Machine-learning estimates, not calculations

P-6m2 TaN(11-20) on Immm CsS(010) by estimated r²SCAN+rVV10 (remark: this method failed a lab check: work of separation) -> work of separation W_sep 1.32 J/m2
Pnma Ru2Si(100) on Pm-3m ScPd3(110) by estimated r²SCAN+rVV10 -> work of separation W_sep 4.22 J/m2
I41md NbAs(001) on Pm-3m Fe4N(100) by estimated r²SCAN+rVV10 -> work of separation W_sep 4.64 J/m2
P6/mmm YSi2(10-10) on P-6m2 ZrTe(10-10) by estimated r²SCAN+rVV10 -> work of separation W_sep 0.83 J/m2
P6₃/mmc lithium niobite (0001) grown on Fm3̄m magnesium oxide (100) by estimated r²SCAN+rVV10 -> work of separation W_sep 0.84 J/m2
Pm3̄m YAg (110) grown on P2₁/m molybdenum ditelluride (001) by estimated r²SCAN+rVV10 -> work of separation W_sep 1.45 J/m2
film of AgMg (110) on Ti-terminated Ti₂GaC (0001) by estimated r²SCAN+rVV10 (remark: this method has passed no lab check, and failed one on pairs that react) -> work of separation W_sep 3.14 J/m2
Fm-3m Cu(100) on R-3m RbTbSe2(10-14) by estimated r²SCAN+rVV10 (remark: this method failed a lab check: work of separation) -> work of separation W_sep 0.93 J/m2
C2/c niobium pentoxide (100) grown on R3m Sb₂TeSe₂ (0001) by estimated r²SCAN+rVV10 -> work of separation W_sep 0.31 J/m2
P6₃/mmc tantalum disulfide (0001) grown on Fd3̄m germanium (110) by estimated r²SCAN+rVV10 (remark: this method failed a lab check: work of separation) -> work of separation W_sep 0.76 J/m2
Pmmn Ag₃Sn (100) grown on Pmmn copper monotelluride (001) by estimated r²SCAN+rVV10 -> work of separation W_sep 0.6 J/m2
Cmcm zirconium pentatelluride (010) grown on R3̄m Pt₂Te₃ (0001) by estimated r²SCAN+rVV10 -> work of separation W_sep 0.26 J/m2